Estimated by a model fitted to DFT

compound, space group, system, functional, remark, transition level below conduction band (-2/-3) [eV]
monoclinic HfO2, P21/c, interstitial Cr next to interstitial Cu, estimated hybrid DFT (HSE06), shallow levels aren't counted, 0.06